Machine-learning estimates, not calculations

α-Al2O3 (space group R-3c, no. 167), Hf–Y complex (Hf(Al)–Y(Al)) by estimated HSE06 (remark: shallow levels aren't counted) -> (-2/-1) thermodynamic transition level below the conduction band edge 0.16 eV
monoclinic ZrO2 (space group P21/c, no. 14), B–Re complex (B(Zr)–Re(Zr)) by ML-HSE06 (remark: shallow levels aren't counted) -> (+2/+3) thermodynamic transition level below the conduction band edge 4.75 eV